Values estimated by a neural network for possibly hypothetical materials (not simulated directly).

formula	space group	functional	cohesive energy with spin-orbit coupling [eV/atom]
LaMg₈In₆	R3̄	ML-r²SCAN+rVV10	2.43